Estimates, from a fitted model

Table. ML-estimated Vickers hardness [GPa].
Si$_{6}$C | 12
Gd0.06Dy0.94 | 0.59
Ba$_{3}$In$_{2}$As$_{4}$ | 2.7
Nb$_{9}$Se$_{11}$ | 4.3
ScB$_{6}$ (scandium hexaboride) | 26
IrGe$_{2}$ | 6.2
CuNiS$_{2}$ (I-42d) | 2.1
KPrV5FeO16 | 5.3
RbB | 1.7
Mg$_{2.15}$Ir$_{5}$Si$_{0.8}$B$_{1.2}$ (P4/mbm) | 11
Nb$_{3}$N$_{2}$ | 12
ScRh3B0.81C0.19 | 9
Nb$_{3.6}$Co$_{9.4}$ | 10
Hf1.56Ni2Sn1.44 | 7.9
CoF$_{5}$ (P6$_{3}$22) | 2.1
Co$_{9}$Si$_{4}$Pd$_{21}$ | 4.1